All results below come from a machine-learned surrogate that estimates what the named method would give; none is a calculation or measurement. Some random noise has been added.

Checked the surrogate r2SCAN segregation energy (energy change on moving the dopant from inside the semiconductor to its most stable interface site) for the Os/Si(001) interface with substitutional Mg (remark: an idealized interface) and got about -3.5 eV.
Using surrogate r2SCAN, we find that the segregation energy for SrSi (relaxed from COD 1538529) on Si(110) with the H_i defect at the interface (remark: an idealized interface) is -1.4 eV.
The surrogate r2SCAN number for the interfacial segregation energy (energy at the preferred interface site, taking the semiconductor interior as zero) of an interface between SrGe and Si(110) containing the Mg_Si substitutional defect (remark: an idealized interface) is -2.0 eV.
For reference, the surrogate r2SCAN segregation energy (minimum dopant energy over interface sites minus its energy within the semiconductor) for interstitial Fe in the interfacial region of Sn/Si(001) (remark: an idealized interface) is -1.1 eV.
Note that the surrogate r2SCAN dopant segregation energy for substitutional B at the interface of Si(001) with an overlayer of TaAl3 (remark: an idealized interface) is -1.0 eV.
We consider one Be atom in place of a host Si atom at the interface of Si(110) with an overlayer of CoSi (remark: an idealized interface), for which the surrogate r2SCAN energy of segregation (dopant at the optimal interface site minus dopant in the semiconductor) is -2.2 eV.
For an interstitial F atom at the plane of contact between PtGe2 and Si(110) (remark: an idealized interface), the solute segregation energy (energy with the dopant at its preferred interface site less that with it in the semiconductor) at the surrogate r2SCAN level of theory is -0.5 eV.
The short answer is that the surrogate r2SCAN interfacial dopant segregation energy for the C interstitial at the boundary between Si(111) and a film of Re (remark: an idealized interface) is about -1.8 eV.
Using surrogate r2SCAN, we find that the dopant segregation energy for Te occupying one Si site at an interface site in the Al/Si(111) stack (remark: an idealized interface) is -1.3 eV.
As for an extra Au atom between lattice sites in the interfacial region of alpha-FeSi2/Si(001) (remark: an idealized interface), the interfacial segregation energy with surrogate r2SCAN comes out at -2.0 eV.
Note on a substitutional C atom at the interface between RhSi and SiGe(110) (remark: an idealized interface): dopant segregation energy (best interface site relative to the semiconductor interior, negative if the interface is preferred) with surrogate r2SCAN is -0.8 eV.
The best-site segregation energy obtained with surrogate r2SCAN for an interstitial H atom at the Si(001) face beneath a layer of amorphous Nb2O5 (remark: an idealized interface; a learned potential made the glass) is -1.5 eV.
